# Approximate values from a learned model for materials that may not exist (not simulated directly)

crystal & space group & method & result \\
\hline
Sr$_3$Pd$_4$Ga$_4$ & Immm & ML-r2SCAN meta-GGA & K$_0$ 70 GPa \\
RbScPdBr6 & P-31c & ML-r2SCAN+rVV10 & hole mass 11.2 mₑ \\